ML estimates for materials that may not exist

MgSb (I41/amd) by ML-r²SCAN -> B0 42 GPa
Gd5Lu3O12 (I212121), Cl on O's site by ML-r²SCAN with HSE06 band edges (remark: further charges may be stable) -> (0/-) charge transition level above the VBM 5.0 eV
RbWSbO6 (P4_122, tetragonal), (110) slab by ML-r²SCAN -> surface energy σ 1.0 J/m^2
Ba2MnI6 (P-31m, trigonal) by ML-HSE -> predicted energy gap 4.1 eV
SrPdY4 (Cmcm), (010) surface by ML-r²SCAN -> surface energy σ 0.7 J/m^2
C14H12O8Zn2 (I4_1/a, tetragonal), substitutional chromium impurity at the zinc site, at the chemical potential limit most favorable to the defect by ML-r²SCAN with HSE06 band edges (remark: further charges may be stable) -> defect formation energy E^f for a mid-gap Fermi level 1.5 eV
Cu2Al2O5 (C2/c, monoclinic), (011) slab by ML-r²SCAN -> surface energy σ 1.2 J/m^2
ZrGa2/InAlAs2(001) stack by ML-r²SCAN -> interfacial energy γ 0.5 J/m^2
amorphous Sb19Ge8In3Se70 by ML-r²SCAN+rVV10 (remark: a learned potential made the glass) -> Young's modulus E 18 GPa
P4/nmm BiOF(001) on Pbam Pb3O4(100) by ML-r²SCAN+rVV10 with HSE06 band edges -> valence band lineup (BiOF measured from Pb3O4) -1.1 eV
Na8MgAs4S5 (C2/m, monoclinic) by ML-r²SCAN+rVV10 -> predicted energy gap 1.3 eV
amorphous W33Y59Ta8 by ML-r²SCAN (remark: a learned potential made the glass) -> E_form 0.4 eV atom⁻¹
Sr2Cu2Al (Immm) by ML-r²SCAN -> predicted energy gap 0.0 eV
Y5W4Mo2O26 (P1, triclinic), (1-32) slab by ML-r²SCAN -> surface energy σ 0.6 J/m^2
TlAl3As4 (P-43m), As vacancy by ML-DD-RSH-CAM (remark: further charges may be stable) -> (0/-) charge transition level above the VBM 1.2 eV
glassy (SnO2)0.85(SiO2)0.15 by ML-r²SCAN+rVV10 (remark: a learned potential made the glass) -> density 5.9 g/cm³
LiTa2Co4Si4Sb (Fm-3m, cubic) by ML-r²SCAN -> elastic shear modulus 97 GPa
Nb10Ga6C (P-31m, trigonal), (0001) slab by ML-r²SCAN -> vacuum work function 3.7 eV
RhGeSbO6 (Cmmm, orthorhombic), (201) slab by ML-r²SCAN -> ionisation energy 6.4 eV
P-31c Ti6O(10-10) on I4/mmm Sr2ZnN2(001) by ML-r²SCAN+rVV10 (remark: this method failed a lab check) -> separation work 2.5 J/m^2
LiAlSi3Se8 (P-1, triclinic) by ML-r²SCAN -> me* 1.0 m0
Zr4V3Ag2Pd4 (I4/mmm, tetragonal), silver–zirconium anti-site defect pair, charge: 0 by ML-r²SCAN -> defect formation energy E_form of a closely spaced antisite pair 0.9 eV
Pnma NiSi(111) on Pm-3m PbTiO3(100) by ML-r²SCAN+rVV10 (remark: this method failed a lab check) -> separation work 1.9 J/m^2
Sr6P3As (P4_2/nmc, tetragonal) by ML-DD-r²SCANH with spin-orbit coupling -> predicted energy gap 1.9 eV